Machine-learning estimates, not calculations

ZrGe2(010) [Cmcm] covered by Th(100) [Fm-3m] / surrogate r2SCAN+rVV10 / interface separation energy 2.96 J/m²
Pmmn RuB2(100) on P3121 Te(10-10) / surrogate r2SCAN+rVV10 (remark: this method failed a lab check: work of separation) / interface separation energy 1.64 J/m²
P63/mmc Ti2AlN(0001) on R-3m Ca2Pt3O8(0001) / surrogate r2SCAN+rVV10 (remark: this method failed a lab check: work of separation) / interface separation energy 6.42 J/m²
TbAs(100) [Fm-3m] covered by Hf3Al3C5(0001) [P6_3/mmc] / surrogate r2SCAN+rVV10 / interface separation energy 1.79 J/m²
CuAu(101) bonded to Zr-ended Zr2SnC(0001) (211 MAX type) / surrogate r2SCAN+rVV10 (remark: this method has passed no lab check, and failed one on pairs that react) / work of interfacial separation per unit area 3.75 J/m²
Yb(110) [Fm-3m] covered by Ti3O(10-10) [P-31c] / surrogate r2SCAN+rVV10 / interface separation energy 1.92 J/m²
Ge(110) [Fd-3m] covered by K3P(10-10) [P6_3/mmc] / surrogate r2SCAN+rVV10 / interface separation energy 0.9 J/m²
YP(100) [Fm-3m] covered by Pa(101) [I4/mmm] / surrogate r2SCAN+rVV10 / interface separation energy 1.93 J/m²
Sr2GeSe4(100) [Ama2] covered by Bi2Te2Se(0001) [R-3m] / surrogate r2SCAN+rVV10 / interface separation energy 0.29 J/m²
Ir2Si(001) [Pnma] covered by PdHg(110) [P4/mmm] / surrogate r2SCAN+rVV10 / interface separation energy 2.6 J/m²
Li(110) on NbB(111) (CrB structure) / surrogate r2SCAN+rVV10 (remark: this method has passed no lab check, and failed one on pairs that react) / work of interfacial separation per unit area 2.16 J/m²
Cmcm Pd3S(001) on Fm-3m SrO(100) / surrogate r2SCAN+rVV10 (remark: this method failed a lab check: work of separation) / interface separation energy 1.4 J/m²